Surrogate-model predictions for materials that may not exist

When trigonal Ag2S3SeY2 in P3m1, #156 is calculated with ML-r2SCAN+rVV10 shifted to the HSE06 gap, the optical anisotropy Δn (589 nm) is 0.06.